Machine-learning estimates, not calculations

4H-silicon carbide, pair made of Mg incorporated on the C sublattice and Cl incorporated on the C sublattice / surrogate HSE06 (remark: shallow levels aren't counted) / transition level above valence band (+3/+2): 0.5 eV
θ-aluminum oxide, pair made of an interstitial Cl atom and an interstitial Be atom / ML-HSE06 (remark: shallow levels aren't counted) / transition level above valence band (+2/+1): 2.51 eV
monoclinic HfO2 (P21/c), vacancy of Hf next to interstitial N / ML-predicted HSE06 (remark: shallow levels aren't counted) / transition level above valence band (-5/-7): 4.33 eV
carbon (C) (Fd3̄m), pair made of an interstitial Cu atom and substitutional Te / ML-estimated HSE06 (remark: shallow levels aren't counted) / transition level above valence band (+1/0): 3.86 eV
bixbyite In2O3 (Ia-3), F on O's site next to interstitial O / estimated HSE06 (remark: shallow levels aren't counted) / transition level above valence band (+1/-1): 1.63 eV
CuAu-I ordered In₀.₅Ga₀.₅As (P4̄m2), pair made of an In-site vacancy and Ti incorporated on the Ga sublattice, ordered alloy / ML-HSE06 (remark: shallow levels aren't counted) / transition level above valence band (0/-1): 0.2 eV
rutile germania (P4₂/mnm), pair made of Lu incorporated on the Ge sublattice and Cu incorporated on the Ge sublattice / ML-HSE06 (remark: shallow levels aren't counted) / transition level above valence band (+1/0): 0.19 eV
2H-molybdenum disulphide, pair made of Ti incorporated on the Mo sublattice and Ti incorporated on the Mo sublattice / estimated HSE06 (remark: shallow levels aren't counted) / transition level above valence band (-1/-2): 0.51 eV
MgO (Fm-3m), F on O's site next to P on O's site / ML-HSE06 (remark: shallow levels aren't counted) / transition level above valence band (+4/+2): 0.77 eV
monoclinic gallium(III) oxide, pair made of Re incorporated on the Ga sublattice and Mg incorporated on the Ga sublattice / ML-estimated HSE06 (remark: shallow levels aren't counted) / transition level above valence band (+3/+2): 1.2 eV
wurtzite ZnO (P63mc), Hf on Zn's site next to Si on O's site / estimated HSE06 (remark: shallow levels aren't counted) / transition level above valence band (+4/+2): 0.22 eV
alpha-quartz silica (P3₂21), pair made of Sn incorporated on the Si sublattice and Be incorporated on the Si sublattice / ML-HSE06 (remark: shallow levels aren't counted) / transition level above valence band (+1/0): 0.2 eV
germanium (Ge), pair made of an interstitial Cu atom and substitutional Bi / ML-HSE06 (remark: shallow levels aren't counted) / transition level above valence band (+2/0): 0.61 eV
Si2N2O (Cmc21), C on N's site next to Ca on Si's site / ML-HSE06 (remark: shallow levels aren't counted) / transition level above valence band (+1/0): 1.15 eV
hafnium silicate (HfSiO₄) (I4₁/amd), pair made of an interstitial H atom and Ag incorporated on the Hf sublattice / ML-estimated HSE06 (remark: shallow levels aren't counted) / transition level above valence band (-1/-2): 1.81 eV
hexagonal lanthana, pair made of W incorporated on the La sublattice and F incorporated on the O sublattice / estimated HSE06 (remark: shallow levels aren't counted) / transition level above valence band (+4/+3): 2.65 eV
calcium fluoride (CaF₂) (Fm3̄m), pair made of Si incorporated on the Ca sublattice and C incorporated on the F sublattice / ML-predicted HSE06 (remark: shallow levels aren't counted) / transition level above valence band (0/-2): 7.74 eV
rutile tin dioxide, pair made of an interstitial H atom and S incorporated on the O sublattice / surrogate HSE06 (remark: shallow levels aren't counted) / transition level above valence band (+5/+3): 0.56 eV
IGZO (InGaZnO₄) (P2/m), pair made of Cd incorporated on the Ga sublattice and Be incorporated on the In sublattice, ordered alloy / ML-estimated HSE06 (remark: shallow levels aren't counted) / transition level above valence band (-1/-2): 1.29 eV
wurtzite BeO (P63mc), F on O's site next to Zn on Be's site / surrogate HSE06 (remark: shallow levels aren't counted) / transition level above valence band (+1/-1): 6.75 eV
aluminum nitride (AlN), pair made of an interstitial K atom and Hf incorporated on the Al sublattice / surrogate HSE06 (remark: shallow levels aren't counted) / transition level above valence band (+1/0): 4.61 eV
tetragonal STO (I4/mcm), pair made of an interstitial C atom and Zn incorporated on the Sr sublattice / estimated HSE06 (remark: shallow levels aren't counted) / transition level above valence band (+1/0): 2.86 eV
gallium phosphide (GaP), pair made of Ta incorporated on the Ga sublattice and Ca incorporated on the Ga sublattice / surrogate HSE06 (remark: shallow levels aren't counted) / transition level above valence band (+1/0): 1.17 eV
monoclinic ZrO2 (P21/c), La on Zr's site next to interstitial vanadium (V, which isn't a vacancy) / ML-HSE06 (remark: shallow levels aren't counted) / transition level above valence band (+2/+1): 2.46 eV
zircon (ZrSiO₄), pair made of Nb incorporated on the Si sublattice and B incorporated on the Si sublattice / ML-HSE06 (remark: shallow levels aren't counted) / transition level above valence band (0/-1): 4.89 eV
cubic cerium dioxide, pair made of an interstitial K atom and N incorporated on the O sublattice / ML-HSE06 (remark: shallow levels aren't counted) / transition level above valence band (+5/+4): 1.41 eV
alpha-SnO (P4/nmm), Ag on Sn's site next to K on Sn's site / ML-predicted HSE06 (remark: shallow levels aren't counted) / transition level above valence band (0/-1): 0.34 eV
rhombohedral LaAlO3 (R-3c), Nb on La's site next to a vacancy of La / ML-estimated HSE06 (remark: shallow levels aren't counted) / transition level above valence band (+2/+1): 0.25 eV
gallium arsenide (GaAs), pair made of an interstitial C atom and Cu incorporated on the Ga sublattice / surrogate HSE06 (remark: shallow levels aren't counted) / transition level above valence band (-1/-2): 0.96 eV
2H-tungsten disulfide (P6₃/mmc), pair made of Zn incorporated on the W sublattice and Ta incorporated on the W sublattice / estimated HSE06 (remark: shallow levels aren't counted) / transition level above valence band (-1/-2): 0.85 eV
wurtzite GaN (P63mc), Si on Ga's site next to interstitial vanadium (V, which isn't a vacancy) / estimated HSE06 (remark: shallow levels aren't counted) / transition level above valence band (+4/+3): 0.76 eV
diamond cubic Si (Fd-3m), Pt on Si's site next to interstitial Cl / ML-predicted HSE06 (remark: shallow levels aren't counted) / transition level above valence band (+1/0): 0.58 eV